Output of a DFT surrogate for materials that may not exist:

Compound; Symmetry; Method; Result
K2PdAs2; Cmcm; ML-r2SCAN; electronic part of the relative permittivity at the r²SCAN level 7.69
Mg2Ga2CuMoO8; P-1; ML-HSE06, on the structure from r2SCAN+U; optical dielectric constant 4.24
La2Ge2O5S2; I4/mmm; ML-HSE06; optical dielectric constant 4.50
Rb3SnOF5; P21; ML-r2SCAN; electronic part of the relative permittivity at the r²SCAN level 2.16
Pu2Tl2W3CO12; C2; ML-HSE06; optical dielectric constant 4.76
Zr2SnO6; R32; ML-r2SCAN; optical dielectric constant 4.57
Er4O4Se3; Amm2; ML-r2SCAN; optical dielectric constant 7.89
Ra12Bi2Sb4O27; I41/amd; ML-HSE06; optical dielectric constant 3.93
La2OS2; P21/c; ML-r2SCAN; electronic part of the relative permittivity at the r²SCAN level 5.76
BaMoF7; P21; ML-r2SCAN+U and HSE06; optical dielectric constant 2.46
KLi4Sb2HS8; P21/m; ML-HSE06; optical dielectric constant 4.20
IrTaO4; Cmmm; ML-PBEsol+U; optical dielectric constant 8.4